Estimates, from a fitted model

For each compound: ML-estimated band gap energy [eV]; ML-estimated high-frequency dielectric constant; ML-estimated bulk modulus B [gigapascals]
Hg1 Li2 Si1 Te4 is 1.17 7.5 30
Ag2 Cu5 O14 Si4 is 2.44 3.76 90
CsZr0.6W1.4O6 is 3.49 3.94 68
ordered In0.5Ga0.5O is 1.41 6.9 110
C0.9Al0.1 is 1.70 6.7 170
Co1 Na1 O8 S2 is 2.82 2.92 47
As1 K1 O8 S2 is 5.40 2.69 23
orthorhombic As4 Ba3 Se16 Y2 (Pbcn, #60) is 1.55 6.6 28